# Surrogate-model predictions for known or invented materials

tetragonal CoRh3Al2 (P4/mmm, No. 123) by ML-r2SCAN meta-GGA -> imaginary part of the dielectric function at 633 nm 22.3
orthorhombic TiNiB4 (Immm, No. 71) by ML-r2SCAN meta-GGA -> imaginary part of the dielectric function at 633 nm 18.6
tetragonal AlIn7Ge2 (I4/mmm, No. 139) by ML-r2SCAN meta-GGA -> imaginary part of the dielectric function at 633 nm 25.7
tetragonal La2Ni2Ag (P4/mbm, No. 127) by ML-r2SCAN meta-GGA -> imaginary part of the dielectric function at 633 nm 20.2